Within ML-DFT-PBEsol, a (203) slab of Y₄Ti₆Ga₂N₅ in C2/m is found to have an electron work function of 3.40 eV.
amorphous Sc0.8Ga0.2O1.5 on GaN was studied in ML-r2SCAN with hybrid band edges (remark: a learned potential made the glass; this method failed a lab check), where its conduction band offset (CBO, Sc₀.₈Ga₀.₂O₁.₅ minus GaN) equals 1.60 eV.
Within ML-DFT-r2SCAN, TaBe in Pa-3 is found to have an estimated band-gap energy of 0.00 eV.
Within ML-r2SCAN+rVV10, BeNiIn in Pnma is found to have a modulus of rigidity of 50 GPa.
A (001) slab of La₆Ta₅ in Immm was studied in ML-DFT-r2SCAN, where its specific surface energy equals 0.66 J/m².
Within ML-r2SCAN+rVV10, RbAlSe₂ in P2₁/m is found to have an estimated band-gap energy of 2.99 eV.
the CoSi₂(110)–BiOI monolayer interface was studied in ML-r2SCAN+rVV10, where its unrelaxed separation energy per unit area equals 0.32 J/m².
Within ML-DFT-r2SCAN, a (331) slab of ReAs₇ in Fm3̄m is found to have a specific surface energy of 0.47 J/m².
Within ML-DFT-r2SCAN, a neutral Cu vacancy in GaCuO2 in Pnma (Cu-rich) is found to have an E_f of 0.10 eV.
amorphous Ga–Ta–Zn–O (18.3 at.% Ga, 10.8 at.% Ta, 8.2 at.% Zn and 62.7 at.% O) was studied in ML-r2SCAN+rVV10 (remark: a learned potential made the glass), where its dens. equals 6.26 g/cm³.
Within ML-r2SCAN+U, CuHgPdO₄ in Imma is found to have a formation enthalpy of -0.57 eV per atom.
Yb₃Mg₄AgIr₂Rh₂ in P3m1 was studied in ML-DFT-r2SCAN, where its estimated band-gap energy equals 0.00 eV.
Within ML-r2SCAN+U, K₂NaTiF₆ in Immm is found to have an electron effective mass of 21.2 m_0.
Within ML-HSE06 with spin–orbit coupling, In₀.₆₈₇₅Ga₀.₃₁₂₅As₀.₈₇₅Sb₀.₁₂₅/Hg₀.₂₅Zn₀.₇₅S₀.₀₆₂₅Se₀.₀₆₂₅Te₀.₈₇₅, pseudomorphic on GaSb(110) (remark: this method failed a lab check) is found to have a conduction band lineup (Hg₀.₂₅Zn₀.₇₅S₀.₀₆₂₅Se₀.₀₆₂₅Te₀.₈₇₅ measured from In₀.₆₈₇₅Ga₀.₃₁₂₅As₀.₈₇₅Sb₀.₁₂₅) of 0.98 eV.
Y3AgGeS7 in P63 was studied in ML-DFT-r2SCAN, where its high-frequency relative permittivity equals 7.01.
the a-SiO₂/a-HfO₂ interface with CoO_x interlayer (Co dose 10.9×10¹⁴ cm⁻²) was studied in ML-DFT-r2SCAN (remark: a learned potential made the glass; this method failed a lab check; the HfO2 is largely crystalline), where its ΔV_T equals -0.183 V.